Surrogate-model predictions

With ML-predicted r2SCAN+rVV10, we obtain for CoAl(110) on top of trigonal Si3N4(10-10) (remark: this method failed a lab check: work of separation) an interface separation energy of 2.6 J m⁻².
Calculations on the PdSi(111)–Zr(0001) interface with ML-predicted r2SCAN+rVV10 (remark: this method has passed no lab check, and failed one on pairs that react) yield a work of interfacial separation per unit area of 3.9 J m⁻².